Estimates, from a fitted model

For each compound: ML-estimated c-axis length [Å]; ML-estimated thermal conductivity [W/(cm K)]; ML-estimated Debye temperature [kelvins]; ML-estimated heat of formation [eV/atom]; ML-estimated polycrystalline bulk modulus [gigapascals]
NdSi2Ni3 (P6/mmm, #191), 5.2 0.18 415 -0.70 133
I4mm BaSn3F, 12.5 0.17 191 -1.3 43.9
P63/mmc RbMnCl3, 8.7 0.011 199 -1.9 21.4
Ho3MnGaS7 (P6_3, #173), 6.1 0.012 290 -1.8 71
H3B6ClO10 (R3m, #160), 9.4 0.031 538 -2.2 46.8
La0.96Bi0.04Co1.91As2 (I4/mmm, #139), 11.1 0.11 315 -0.78 85
Sb2.8As1.2 (R-3m, #166), 17.3 0.10 223 -0.03 42.6
Li2Lu1.54K0.46Nb3O10 (I4/mmm, #139), 19.1 0.033 451 -3.0 119
ReAg2Br6 (R-3, #148), 14.6 0.0052 124 -0.50 22.6
KMnF6 (R-3, #148), 9.7 0.017 226 -2.4 15.7
Ti0.92Al0.08B2 (P6/mmm, #191), 4.51 0.80 1177 -1.0 239
P63/mmc SrRhO3, 9.7 0.025 406 -1.9 158
Li4ZnP2 (R-3m, #166), 24.9 0.036 456 -0.71 38.2
ErFe10Ta2 (I4/mmm, #139), 6.0 0.12 378 -0.11 178
P63/mmc CeRhSn3Sr, 7.9 0.031 210 -0.79 61
CaCeAsO (P4/nmm, #129), 13.2 0.025 304 -2.5 71